rubidium magnesium chloride (Rb3MgCl5) (space group I4/mcm) by ML-r²SCAN+rVV10 => hole effective mass in the ab plane 4 m_e
Cs2 Nb3 O12 Sb1 (space group R-3m) by ML-r2SCAN => hole effective mass in the ab plane 5 m_e
sodium magnesium uranium nitride (Na4MgU3N8) (space group R-3m) by ML-r2SCAN => hole effective mass in the ab plane 1.7 m_e
B2 Na2 O6 Zr1 (space group R-3) by ML-r2SCAN => hole effective mass in the ab plane 1.7 m_e
barium indium rhodium oxide (Ba3InRhO6) (space group R-3c) by ML-r2SCAN => hole effective mass in the ab plane 9 m_e
Nd4Mg2TaSbO12 (space group R-3) by ML-r2SCAN => hole effective mass in the ab plane 4 m_e
Ag3 As8 Cd2 Cu3 Mg7 (space group R3) by ML-r2SCAN => hole effective mass in the ab plane 0.4 m_e
Fe1 N3 O12 Sr1 Ti1 (space group R3c) by ML-r²SCAN+U => hole effective mass in the ab plane 4 m_e
Ba1 Br2 C2 O6 (space group P-3) by ML-r²SCAN+rVV10 => hole effective mass in the ab plane 3 m_e
GaMnCl3 (space group R-3) by ML-r²SCAN+rVV10 => hole effective mass in the ab plane 3.0 m_e
Ag2 Si1 Sr1 Te4 (space group I-4) by ML-r²SCAN+rVV10 => hole effective mass in the ab plane 0.5 m_e
Ag2 O6 Pb1 Se2 (space group P-3) by ML-r²SCAN+rVV10 => hole effective mass in the ab plane 2.9 m_e
lead titanium oxide (PbTiO4) (space group I4_1md) by ML-r2SCAN => hole effective mass in the ab plane 1.7 m_e
Ba2 Be2 Bi2 O7 (space group P-6c2) by ML-r2SCAN => hole effective mass in the ab plane 5 m_e
Br4 Cl2 F3 K3 Rb6 (space group P-3m1) by ML-r²SCAN+rVV10 => hole effective mass in the ab plane 5 m_e
As1 La3 O14 Si2 Zn3 (space group R-3) by ML-r2SCAN => hole effective mass in the ab plane 4 m_e
C2 Nd1 O9 Sr3 (space group P6_3/mmc) by ML-r2SCAN => hole effective mass in the ab plane 2.8 m_e
ordered Ba0.5Sr0.5Te2 (space group P4/nbm) by ML-r²SCAN+rVV10 => hole effective mass in the ab plane 0.26 m_e
Ge2 O7 Sr3 (space group I4/mmm) by ML-r2SCAN => hole effective mass in the ab plane 2.4 m_e
H1 La1 O3 Si1 (space group P-62c) by ML-r2SCAN => hole effective mass in the ab plane 5 m_e
potassium mercury aluminum fluoride (KHgAlF6) (space group P-31m) by ML-r2SCAN => hole effective mass in the ab plane 12 m_e
silver neodymium tungsten oxide (Ag3NdW2O9) (space group P6_3/m) by ML-r2SCAN => hole effective mass in the ab plane 7 m_e
beryllium aluminum carbide (BeAl2C2) (space group I-42d) by ML-r2SCAN => hole effective mass in the ab plane 0.7 m_e
Br6 K2 Sb1 Tl1 (space group R3) by ML-r²SCAN+rVV10 => hole effective mass in the ab plane 0.4 m_e